# Neural-network predictions for real and hypothetical materials (not first-principles results)

1. AlAs(001)/TiNi3 interface: ML-r2SCAN with HSE06 band edges (remark: this method failed a lab check) Schottky barrier to the conduction band 0.9 eV
2. BaSi6 on CdSe(0001): ML-r2SCAN with HSE06 band edges (remark: this method failed a lab check) Schottky barrier to the conduction band -0.6 eV
3. NbZn3 on AlN(10-10): ML-r2SCAN with HSE06 band edges (remark: this method failed a lab check) Schottky barrier to the conduction band 2.8 eV
4. YAg on Si(111), with segregated Ca: ML-r2SCAN with HSE06 band edges (remark: this method failed a lab check) Schottky barrier to the conduction band 0.3 eV
5. Si(001)/PtSn4 interface, with In segregation: ML-r2SCAN with HSE06 band edges (remark: this method failed a lab check) Schottky barrier to the conduction band 0.6 eV
6. O-terminated diamond(001)/CoSn2 interface: ML-r2SCAN with HSE06 band edges (remark: this method failed a lab check) Schottky barrier to the conduction band 3.2 eV
7. SiGe(001)/HfRh3 interface: ML-r2SCAN with HSE06 band edges (remark: this method failed a lab check) Schottky barrier to the conduction band 0.7 eV
8. Si(111)/PtSn4 interface: ML-r2SCAN with HSE06 band edges (remark: this method failed a lab check) Schottky barrier to the conduction band 0.7 eV
9. TiSi2 on F-terminated diamond(110): ML-r2SCAN with HSE06 band edges (remark: this method failed a lab check) Schottky barrier to the conduction band 0.9 eV
10. β-Ga2O3(001)/Hf2Si interface: ML-r2SCAN with HSE06 band edges (remark: this method failed a lab check) Schottky barrier to the conduction band -0.1 eV
11. CaSi2 on AlGaN2(000-1): ML-r2SCAN with HSE06 band edges (remark: this method failed a lab check) Schottky barrier to the conduction band 1.7 eV
12. Ga2AsP(110)/ZrW2 interface: ML-r2SCAN with HSE06 band edges (remark: this method failed a lab check) Schottky barrier to the conduction band 0.9 eV